According to ML-r²SCAN+rVV10, SbTlP2 [Cm, #8] has a calculated density of 6.35 g/cc.

At the ML-DFT-r2SCAN level, Sr6Mg3In2Ag6 [P4/mbm, #127] shows a calculated density of 5.03 g/cc.